Approximate values from a learned model for possibly hypothetical materials

[ML-DFT-r2SCAN] Y₅K₂Fr₃S₁₀ [P2₁/c, No. 14]: mean lattice thermal conductivity with one isotope of each element at 300 K by the Boltzmann equation in r2SCAN = 1.8 W/(m K)
[ML-DFT-r2SCAN] silver aluminate (AgAlO₂) [Pna2₁, No. 33]: mean lattice thermal conductivity with one isotope of each element at 300 K by the Boltzmann equation in r2SCAN = 1.6 W/(m K)
[ML-r2SCAN+rVV10] Al₃LaTe₆ [P2/c, No. 13]: mean lattice thermal conductivity with one isotope of each element at 300 K by the Boltzmann equation in r2SCAN = 0.9 W/(m K)
[ML-DFT-r2SCAN] CdZn₂Y₃Sb₃O₃ [P4/nmm, No. 129], T = 300 K: isotopically pure lattice thermal conductivity = 2.1 W/(m K)
[ML-DFT-r2SCAN] dicalcium silicate (Ca₂SiO₄) [P2₁/m, No. 11]: mean lattice thermal conductivity with one isotope of each element at 300 K by the Boltzmann equation in r2SCAN = 4 W/(m K)
[ML-r2SCAN+rVV10] BeRb₄Sb₂ [P3m1, No. 156], T = 300 K: isotopically pure lattice thermal conductivity = 0.7 W/(m K)
[ML-DFT-r2SCAN] BeBi2Si3O9(WO3) [P213], temperature: 300: mean lattice thermal conductivity with one isotope of each element at 300 K by the Boltzmann equation in r2SCAN = 1.6 W/(m K)
[ML-r2SCAN+rVV10] BiTeCl [P63mc], at 300 K: isotopically pure lattice thermal conductivity = 2.3 W/(m K)
[ML-DFT-r2SCAN] SbTe₂H₃O₆ [Pnma, No. 62], T = 300 K: isotopically pure lattice thermal conductivity = 1.3 W/(m K)
[ML-DFT-r2SCAN] SnIn₂O₅ [I4₁/amd, No. 141]: mean lattice thermal conductivity with one isotope of each element at 300 K by the Boltzmann equation in r2SCAN = 2.3 W/(m K)
[ML-DFT-r2SCAN] C₁₃H₁₂CrO₅ [Cmmm, No. 65]: mean lattice thermal conductivity with one isotope of each element at 300 K by the Boltzmann equation in r2SCAN = 1.7 W/(m K)
[ML-r2SCAN+U] WCa₂Ag₃O₆ [C2/m, No. 12], T = 300 K: isotopically pure lattice thermal conductivity = 6 W/(m K)